Machine-learning estimates, not calculations

{"formula": "NaLuS2(10-14) [R-3m] on BeTe(110) [F-43m]", "xc": "ML-predicted r2SCAN+rVV10", "interfacial work of separation [J/m²]": 0.47}
{"formula": "Co2FeSi(111) [Fm-3m] on Sc2C(0001) [P-3m1]", "xc": "ML-predicted r2SCAN+rVV10", "interfacial work of separation [J/m²]": 3.8}
{"formula": "Sr(001) bonded to B-terminated aluminium diboride-type ScB2(11−21)", "xc": "ML-predicted r2SCAN+rVV10", "remark": "this method has passed no lab check, and failed one on pairs that react", "interfacial work of separation [J/m²]": 2.3}
{"formula": "NiSi2(111) [Fm-3m] on Hf2Te(100) [C2/m]", "xc": "ML-predicted r2SCAN+rVV10", "interfacial work of separation [J/m²]": 2.03}
{"formula": "CoGa3(111) [P42/mnm] on Li(111) [Im-3m]", "xc": "ML-predicted r2SCAN+rVV10", "interfacial work of separation [J/m²]": 1.99}
{"formula": "Sn(100) bonded to baryte-type BaSO4(100)", "xc": "ML-predicted r2SCAN+rVV10", "remark": "this method failed a lab check: a work of adhesion's change between two substrates", "interfacial work of separation [J/m²]": 0.37}
{"formula": "Bi2TeO6(010) [Cmce] on TmOI(001) [P4/nmm]", "xc": "ML-predicted r2SCAN+rVV10", "interfacial work of separation [J/m²]": 0.36}
{"formula": "Pt3Ge(112) [I4/mcm] on HfGeTe4(010) [Cmc21]", "xc": "ML-predicted r2SCAN+rVV10", "remark": "this method failed a lab check: work of separation", "interfacial work of separation [J/m²]": 0.92}
{"formula": "Au(111) [Fm-3m] on LaRh(001) [Cmcm]", "xc": "ML-predicted r2SCAN+rVV10", "interfacial work of separation [J/m²]": 2.58}
{"formula": "Pb(111) [Fm-3m] on WSi2(101) [I4/mmm]", "xc": "ML-predicted r2SCAN+rVV10", "interfacial work of separation [J/m²]": 1.58}
{"formula": "Ta3Al2C(110) [P4132] on CuInSe2(110) [I-42d]", "xc": "ML-predicted r2SCAN+rVV10", "remark": "this method failed a lab check: work of separation", "interfacial work of separation [J/m²]": 2.22}
{"formula": "Hf5Si3(0001) [P63/mcm] on CaF2(111) [Fm-3m]", "xc": "ML-predicted r2SCAN+rVV10", "remark": "this method failed a lab check: work of separation", "interfacial work of separation [J/m²]": 0.96}
{"formula": "Zr(0001) bonded to calcium hexaboride-type YB6(111)", "xc": "ML-predicted r2SCAN+rVV10", "remark": "this method has passed no lab check, and failed one on pairs that react", "interfacial work of separation [J/m²]": 3.3}
{"formula": "ZnS(110) [F-43m] on SnTe(110) [Fm-3m]", "xc": "ML-predicted r2SCAN+rVV10", "interfacial work of separation [J/m²]": 0.33}
{"formula": "In(110) [I4/mmm] on Pd5B2(100) [C2/c]", "xc": "ML-predicted r2SCAN+rVV10", "interfacial work of separation [J/m²]": 2.77}
{"formula": "MgAl2Se4(0001) [R-3m] on InGaO3(0001) [P63/mmc]", "xc": "ML-predicted r2SCAN+rVV10", "interfacial work of separation [J/m²]": 0.25}
{"formula": "P6/mmm BaAg5(10-10) on Fddd RuGa2(010)", "xc": "ML-predicted r2SCAN+rVV10", "remark": "this method failed a lab check: work of separation", "interfacial work of separation [J/m²]": 2.13}
{"formula": "YB2(10-11) [P6/mmm] on Zr9S2(001) [I41/amd]", "xc": "ML-predicted r2SCAN+rVV10", "interfacial work of separation [J/m²]": 2.93}
{"formula": "Zr(10-10) [P63/mmc] on V3B4(001) [Immm]", "xc": "ML-predicted r2SCAN+rVV10", "interfacial work of separation [J/m²]": 4.61}
{"formula": "Fe3Al(110) [Fm-3m] on InP(110) [F-43m]", "xc": "ML-predicted r2SCAN+rVV10", "remark": "this method failed a lab check: work of separation", "interfacial work of separation [J/m²]": 2.33}
{"formula": "Rh(111) [Fm-3m] on Cs2PbCl6(111) [Fm-3m]", "xc": "ML-predicted r2SCAN+rVV10", "remark": "this method failed a lab check: work of separation", "interfacial work of separation [J/m²]": 1.6}
{"formula": "V2GaC(0001) [P63/mmc] on InSe(0001) [P63/mmc]", "xc": "ML-predicted r2SCAN+rVV10", "remark": "this method failed a lab check: work of separation", "interfacial work of separation [J/m²]": 2.15}
{"formula": "YB4(001) [P4/mbm] on Xe(100) [Fm-3m]", "xc": "ML-predicted r2SCAN+rVV10", "remark": "this method failed a lab check: work of separation", "interfacial work of separation [J/m²]": 0.3}
{"formula": "I4/mmm WSi2(101) on Fm-3m NaI(110)", "xc": "ML-predicted r2SCAN+rVV10", "remark": "this method failed a lab check: work of separation", "interfacial work of separation [J/m²]": 0.4}